ML-DD-RSH-CAM gives a fluorine-for-sulfur substitution in monoclinic Rb4As2S5 (space group Cc) (remark: further charges may be stable) a transition level above valence band (0/-1) of 2.61 eV.

ML-r2SCAN+rVV10 predicts that Cu(111) on ZrO2(001) (baddeleyite structure) (remark: this method failed a lab check) has a work of separation of 1.07 J/m².